Surrogate-model predictions (not simulated directly):

Crystal & Space group & Case & Method & Remark & Result \\
\hline
Al20YGd11O48 & F222, orthorhombic & (011) facet, from the bulk band edges & ML-HSE06 & - & ionization energy 7.76 eV \\
CoNiAg & P-3m1 & (0001) surface & ML-r2SCAN & - & surface energy 0.89 J/m² \\
SnMnCuAgSe4 & I-4, tetragonal & Mn_Cu & ML-r2SCAN+rVV10 with HSE06 band edges & further charges may be stable & transition level above valence band (+1/0) 0.84 eV \\
SnPtS4 & P2/m, monoclinic & temperature: 300 & ML-r2SCAN+rVV10 & - & mean lattice thermal conductivity with one isotope of each element at 300 K by the Boltzmann equation in r2SCAN 28.5 W/(m K) \\
SrBa5O6 & C2/m, monoclinic & V_Ba, in the growth environment that most promotes this defect & ML-r2SCAN with HSE06 band edges & further charges may be stable & formation energy with Fermi level in mid gap 0.16 eV \\
Ni9Au2O13 & P2/m & - & ML-r2SCAN & - & predicted band gap 0.00 eV \\
SrCaMnP2O8 & P-1, triclinic & - & ML-r2SCAN+U & - & shear modulus 36.3 GPa \\
IrCoO2 & P63/mmc & - & ML-HSE06 & - & predicted band gap 0.00 eV \\
Pb2OsRa3F18 & P2_1, monoclinic & - & ML-r2SCAN & - & shear modulus 15.0 GPa \\
Na4TeO5 & P-1, triclinic & Na_Te, in the growth environment that most promotes this defect & ML-r2SCAN+rVV10 with HSE06 band edges & further charges may be stable & formation energy with Fermi level in mid gap 5.15 eV \\
ordered W0.5Mo0.5Se2 & P-6m2, hexagonal & Ni_Mo & ML-HSE06 & further charges may be stable & transition level above valence band (0/-1) 0.68 eV \\
Ga7Ni4La3 & C2/m, monoclinic & - & ML-r2SCAN & - & predicted band gap 0.00 eV \\